| Compound | Space group | System | Theory | Result |
|---|---|---|---|---|
| YPtSb2 | P4/nmm | neutral Pt vacancy, Pt-rich | ML-r²SCAN | change in net magnetic moment 0.00 μ_B |
| monoclinic Al₅La₄O₂Si₃Sr₆ | P2₁/m | - | ML-r²SCAN | elastic stiffness constant C13 29 GPa |